These calculated values have been blurred a little, so none is exact

approximate hybrid DFT (HSE06) predicts that Ga on Si's site next to a vacancy of C in 4H-SiC [P63mc] has a binding energy (positive if they attract) (between neutral defects) of 2.94 eV.

approximate hybrid DFT (HSE06) predicts that phosphorus diffusing interstitially in hafnium oxide [No. 29] (polar orthorhombic, q = -1) has a migration barrier (along [1 0 0]) of 0.6 eV.

approximate hybrid DFT (HSE06) gives a substitutional carbon impurity at the oxygen site in corundum (alumina) (remark: C_O(+4) may not be converged) a transition level above valence band (+4/+3) of 1.46 eV.